An iron dopant on an aluminum site in AlAs (aluminum arsenide) in F-43m (growth conditions most conducive to defect formation) was studied in ML-r2SCAN with HSE06 band edges (remark: further charges may be stable), where its formation energy at the VBM for charge state 0 equals 1.15 eV.